Surrogate-model predictions

Formula, System, Method, "Complex binding energy, Al_Si(0) + Mn_i(+2) → Al_Si–Mn_i(+2) [eV]"
β-Si3N4, 1NN complex of Al on the Si sublattice with the Mn_i defect, estimated HSE06, 1.8